Learned estimates of DFT results for materials that may not exist (not simulated directly)

With ML-DFT-r2SCAN, we obtain for AlNi2YC [Cmcm, #63] a unscreened plasma energy of free electrons of 3.80 eV. Calculations on LiTlTiO3 [R3c] with ML-DFT-HSE06 yield a net moment of 0.000 μB per atom.